Estimates, from a fitted model

# ML-estimated transverse sound velocity [mm/μs]; ML-estimated highest optical phonon frequency [meV]; ML-estimated heat of formation [eV per atom]
TaRe2 2.42, 28.9, -0.16